Estimates for ideal, clean interfaces

Within surrogate r2SCAN+rVV10, Ag$_{2}$BaS$_{2}$(0001)/Au$_{2}$O$_{3}$(110) is found to have a work of separation of 1.31 J/m².
Within surrogate r2SCAN+rVV10, the Ti(0001)/rock salt-type NbC(001) interface (remark: this method has passed no lab check, and failed one on pairs that react) is found to have a work of separation of 4.06 J/m².
LaLuO$_{3}$(100)/RbF(100) was studied in surrogate r2SCAN+rVV10, where its work of separation equals 0.65 J/m².
NbTe$_{4}$(110)/Ga$_{2}$Se$_{3}$(010) was studied in surrogate r2SCAN+rVV10 (remark: this method failed a lab check: work of separation), where its work of separation equals 0.36 J/m².
the Al(111)/Mo-terminated A15-type Mo$_{3}$Si(001) interface was studied in surrogate r2SCAN+rVV10 (remark: this method has passed no lab check, and failed one on pairs that react), where its work of separation equals 3.39 J/m².
Within surrogate r2SCAN+rVV10, the Sr(111)/Pt-terminated delafossite-type PtCoO$_{2}$(0001) interface (remark: this method has passed no lab check, and failed one on pairs that react) is found to have a work of separation of 3.65 J/m².
Nb$_{5}$Se$_{4}$(100)/BaAg$_{5}$(11$\bar{2}$1) was studied in surrogate r2SCAN+rVV10, where its work of separation equals 0.9 J/m².
Within surrogate r2SCAN+rVV10, Co$_{2}$B(101)/Ge(111) (remark: this method failed a lab check: work of separation) is found to have a work of separation of 2.68 J/m².
TiC(100)/ScPtSb(100) was studied in surrogate r2SCAN+rVV10 (remark: this method failed a lab check: work of separation), where its work of separation equals 1.63 J/m².
Within surrogate r2SCAN+rVV10, LiGa(110)/BaMg$_{2}$Bi$_{2}$(0001) (remark: this method failed a lab check: work of separation) is found to have a work of separation of 0.9 J/m².
Within surrogate r2SCAN+rVV10, LaSe(100)/NbAu$_{2}$(10$\bar{1}$0) is found to have a work of separation of 2.09 J/m².
PdCoO$_{2}$(01$\bar{1}$5)/AgAlTe$_{2}$(101) was studied in surrogate r2SCAN+rVV10 (remark: this method failed a lab check: work of separation), where its work of separation equals 1.53 J/m².
Within surrogate r2SCAN+rVV10, ZrC(100)/Nb$_{3}$S$_{4}$(11$\bar{2}$0) is found to have a work of separation of 1.4 J/m².
Within surrogate r2SCAN+rVV10, LaInO$_{3}$(110)/Ta$_{3}$N$_{5}$(110) is found to have a work of separation of 2.02 J/m².
Within surrogate r2SCAN+rVV10, Cd(10$\bar{1}$1)/AlSb(110) (remark: this method failed a lab check: work of separation) is found to have a work of separation of 0.94 J/m².
Within surrogate r2SCAN+rVV10, Ti$_{5}$Te$_{4}$(110)/Ca$_{2}$ZnN$_{2}$(001) (remark: this method failed a lab check: work of separation) is found to have a work of separation of 1.02 J/m².
Ag(110)/Cs(110) was studied in surrogate r2SCAN+rVV10, where its work of separation equals 0.79 J/m².
Im-3m W(100) on Im-3m Nb(110) was studied in surrogate r2SCAN+rVV10, where its work of separation equals 5.26 J/m².
GaAs(111)B/SrMg$_{2}$Sb$_{2}$(0001) was studied in surrogate r2SCAN+rVV10, where its work of separation equals 1.17 J/m².
LaSF(101)/ZnSe(100) was studied in surrogate r2SCAN+rVV10, where its work of separation equals 0.81 J/m².
HoTl(100)/Bi$_{2}$Te$_{2}$S(0001) was studied in surrogate r2SCAN+rVV10 (remark: this method failed a lab check: work of separation), where its work of separation equals 2.05 J/m².
Zn$_{3}$Mo$_{2}$O$_{9}$(101)/CaO(100) was studied in surrogate r2SCAN+rVV10, where its work of separation equals 0.71 J/m².
Cmcm YGe3(010) on P63mc ZnS(10-10) [4H polytype] was studied in surrogate r2SCAN+rVV10 (remark: this method failed a lab check: work of separation), where its work of separation equals 1.6 J/m².
TiIr$_{3}$(100)/ZrAl$_{3}$(001) was studied in surrogate r2SCAN+rVV10, where its work of separation equals 6.91 J/m².
Within surrogate r2SCAN+rVV10, LiTl(110)/NaO(10$\bar{1}$0) (remark: this method failed a lab check: work of separation) is found to have a work of separation of 1.28 J/m².
Within surrogate r2SCAN+rVV10, TbNiSb(110)/CaF$_{2}$(110) is found to have a work of separation of 0.84 J/m².
Ti$_{2}$O(10$\bar{1}$0)/CaWO$_{4}$(101) was studied in surrogate r2SCAN+rVV10 (remark: this method failed a lab check: work of separation), where its work of separation equals 1.68 J/m².
Within surrogate r2SCAN+rVV10, Y$_{3}$TaO$_{7}$(100)/cubic CuI(110) is found to have a work of separation of 0.62 J/m².
PaAs$_{2}$(001)/MgGeP$_{2}$(110) was studied in surrogate r2SCAN+rVV10 (remark: this method failed a lab check: work of separation), where its work of separation equals 1.12 J/m².
cubic ZrO$_{2}$(110)/YNiSb(110) was studied in surrogate r2SCAN+rVV10, where its work of separation equals 2.03 J/m².
Within surrogate r2SCAN+rVV10, LiTl(100)/ZnSiO$_{3}$(110) (remark: this method failed a lab check: work of separation) is found to have a work of separation of 1.62 J/m².
Within surrogate r2SCAN+rVV10, ZrSi$_{2}$(021)/TmTl(110) is found to have a work of separation of 2.29 J/m².